compound; symmetry; system; theory; remark; result
orthorhombic Ca2SiO4 (010) on top of tetragonal BaZrN2 (001); -; -; ML-r²SCAN+rVV10 with HSE06 band edges; -; valence band offset of the film with respect to the substrate -3.27 eV
Sr-doped Pt at 600 K; -; -; ML-r2SCAN meta-GGA; -; free energy of grain boundary segregation -1.50 eV
tetragonal Zn3P2 (001) on top of orthorhombic Ba2ZnSb2 (110); -; -; ML-r²SCAN+rVV10 with HSE06 band edges; -; valence band offset of the film with respect to the substrate -0.13 eV
rhombohedral RbErO2 (0001) on top of tetragonal CdSnP2 (100); -; -; ML-r²SCAN+rVV10 with HSE06 band edges; 4f levels left out; valence band offset of the film with respect to the substrate 0.31 eV
IrRe on amorphous SiO2; -; -; ML-r2SCAN meta-GGA; a learned potential made the glass; unrelaxed work of separation 0.83 J/m^2
Ca3TeSe2; Cc; (010) surface, from the bulk band edges; ML-HSE06 hybrid DFT; -; valence band maximum below the vacuum level 5.67 eV
Sr2Cd2O2TePo; P3m1; -; ML-r2SCAN meta-GGA; -; high-frequency dielectric constant 6.45
K6In5GaO12; Fmm2; -; ML-HSE06 hybrid DFT; -; estimated bandgap 3.00 eV
ZnAl2Se2S2; P1; temp. 300 K; ML-r²SCAN+rVV10; -; lattice thermal conductivity without isotope scattering 11.3 W m⁻¹ K⁻¹
Bi7GaV24O72 (110); C2; -; ML-RPBE; -; RPBE Ead(CO) -0.18 eV
c-BN (001)/Pd2Ga interface; -; -; ML-r²SCAN with HSE06 band edges; this method failed a lab check; barrier height ΦBn 3.36 eV
Ca3Co2OsO3; P4/nmm; -; ML-r²SCAN+rVV10; -; shear modulus of elasticity 73 GPa
Y3NiPb7; Amm2; -; ML-r2SCAN meta-GGA; -; heat of formation -0.37 eV atom⁻¹
Cs6SrCl8; Fm-3m; -; ML-r²SCAN+rVV10; -; heat of formation -2.41 eV atom⁻¹
Ge3Mg2Te; Cmcm; -; ML-r2SCAN meta-GGA; -; compression modulus 48.1 GPa
Hf2ZrSb4P2; Pnma; -; ML-r2SCAN meta-GGA; -; compression modulus 97 GPa
SrHf(PO4)2; P-3; -; ML-r2SCAN meta-GGA; -; hole effective mass mh* 4.2 mₑ
tetragonal ZnF2 (100) covered by orthorhombic Co2Si (101); -; -; ML-r²SCAN+rVV10 with HSE06 band edges; this method failed a lab check; barrier height ΦBn 1.81 eV
Rh (rhodium metal); -; dilute solid solution of ruthenium; ML-r2SCAN meta-GGA; -; heat of solution with respect to the pure elemental solute 0.11 eV
HfZrTi2Si2O12; R3; -; ML-r²SCAN+rVV10; -; estimated bandgap 3.43 eV
amorphous SiO2/HfO2 with an oxide layer of 50% Dy and 50% C, at 3.6×10¹⁴ cations/cm²; -; -; ML-r2SCAN meta-GGA; "a learned potential made the glass; this method failed a lab check; the HfO2 is largely crystalline"; ΔVth -0.380 V
Ti (titanium); Im-3m; dilute solid solution of cerium; ML-r2SCAN meta-GGA; -; heat of solution with respect to the pure elemental solute 1.17 eV
cubic Li2O (111) on top of orthorhombic LiC (112); -; -; ML-r²SCAN+rVV10 with HSE06 band edges; -; valence band offset of the film with respect to the substrate 0.89 eV
tetragonal Si3Ge (112) [diamond structure (110)] on top of orthorhombic MgB7 (010); -; -; ML-r²SCAN+rVV10 with HSE06 band edges; -; valence band offset of the film with respect to the substrate 0.69 eV
TaGa; Pm-3m; (221) surface; ML-DFT-LDA; -; work function Φ 4.55 eV
NiPtBi4; P21/c; -; ML-r2SCAN meta-GGA; -; estimated bandgap 0.00 eV
a-SiO2/a-HfO2 heterostructure with a ternary oxide interlayer of 75 cation% B and 25 cation% Ge; -; -; ML-r2SCAN meta-GGA; "a learned potential made the glass; this method failed a lab check; the HfO2 is largely crystalline"; ΔVth -0.151 V
LaYSi; P-3m1; -; ML-r2SCAN meta-GGA; -; resistivity ρ at 300 K 110 μΩ-cm
Ac3OsBr3; P21/m; -; ML-r²SCAN+rVV10; -; heat of formation -1.46 eV atom⁻¹
MgMn5Au2O12; I41/amd; -; ML-HSE06 hybrid DFT; -; high-frequency dielectric constant 5.95
interface between TiN (001) and CaWO4 (112); -; -; ML-r²SCAN+rVV10 with HSE06 band edges; -; barrier height ΦBn 0.61 eV
Zr2RuMg3; P63/mmc; (10-10) surface; ML-r2SCAN meta-GGA; -; r²SCAN ΔE_ads(Cl) -2.81 eV